Surrogate-model predictions.

With ML-r²SCAN+U+rVV10, we obtain for monoclinic Br8Ga2V [C2/m, monoclinic] (at 300 K) a C_V per unit volume of 1.31 MJ/(m³ K).